Surrogate-model predictions

When CoB(210) grown on CsPbCl3(110) is calculated with estimated r2SCAN+rVV10 (remark: this method failed a lab check: work of separation), the work of separation (WoS) is 0.64 J m⁻².

When Co2MnGa(111) grown on MgO2H2(0001) is calculated with estimated r2SCAN+rVV10 (remark: this method failed a lab check: work of separation), the work of separation (WoS) is 0.62 J m⁻².

We ran estimated r2SCAN+rVV10 on NbRh3(100) grown on NiSi2(111) and found that its work of separation (WoS) is 4.31 J m⁻².

We ran estimated r2SCAN+rVV10 on TiRe(100) grown on K2Se3(110) (remark: this method failed a lab check: work of separation) and found that its work of separation (WoS) is 2.79 J m⁻².

When TmIn3(100) grown on Ga3PO7(11-20) is calculated with estimated r2SCAN+rVV10 (remark: this method failed a lab check: work of separation), the work of separation (WoS) is 2.75 J m⁻².

We ran estimated r2SCAN+rVV10 on R3m NiS(11-20) on I4/mcm W2B(211) and found that its work of separation (WoS) is 3.17 J m⁻².

When Be(0001) grown on NbB2(10-11) is calculated with estimated r2SCAN+rVV10, the work of separation (WoS) is 2.79 J m⁻².

When Pd3Sn(110) grown on Ti2AlC(0001) is calculated with estimated r2SCAN+rVV10, the work of separation (WoS) is 4.38 J m⁻².

We ran estimated r2SCAN+rVV10 on Ni3Si(100) grown on TiSi(210) and found that its work of separation (WoS) is 4.69 J m⁻².

When Li(110) grown on VN(100) is calculated with estimated r2SCAN+rVV10, the work of separation (WoS) is 1.86 J m⁻².

When IrGe4(10-11) grown on HfS2(0001) is calculated with estimated r2SCAN+rVV10 (remark: this method failed a lab check: work of separation), the work of separation (WoS) is 0.42 J m⁻².

We ran estimated r2SCAN+rVV10 on LaTe(100) grown on Ti3AlN(100) and found that its work of separation (WoS) is 1.26 J m⁻².